ML-r2SCAN gives Ti6OSn [Pm-3] a mean sound speed of 3.94 km/s.
ML-r²SCAN+U gives trigonal AlFe4PbO8 [P-3] a mean sound speed of 3.11 km/s.